Approximate values from a learned model for known or invented materials:

[ML-r²SCAN] Na₄Hf₂Ge₃O₁₂ (I222): mean lattice thermal conductivity with one isotope of each element at 300 K by the Boltzmann equation in r2SCAN = 1.40 W/(m K)
[ML-r²SCAN] BaSr₂Zn₆Pd₉O₁₂ (P2₁/c): mean lattice thermal conductivity with one isotope of each element at 300 K by the Boltzmann equation in r2SCAN = 1.91 W/(m K)
[ML-r²SCAN] K₄MgBr₆ (P-1), temperature: 300: mean lattice thermal conductivity with one isotope of each element at 300 K by the Boltzmann equation in r2SCAN = 0.45 W/(m K)
[ML-r²SCAN] LiNH₂SO₃ (Pca2₁), at a temperature of 300 K: isotopically pure lattice thermal conductivity = 1.89 W/(m K)
[ML-r²SCAN] Ba₃TaCu₈AgSe₁₀ (C2/c), at a temperature of 300 K: isotopically pure lattice thermal conductivity = 0.45 W/(m K)
[ML-r²SCAN] Rb₂SeO₄ (C2/c), temperature: 300: mean lattice thermal conductivity with one isotope of each element at 300 K by the Boltzmann equation in r2SCAN = 0.67 W/(m K)
[ML-r²SCAN] Li₂ZnSiTe₄ (Cc), temperature: 300: mean lattice thermal conductivity with one isotope of each element at 300 K by the Boltzmann equation in r2SCAN = 3.6 W/(m K)
[ML-r²SCAN] Cs2TlYF6 (Fm-3m), at 300 K: isotopically pure lattice thermal conductivity = 0.68 W/(m K)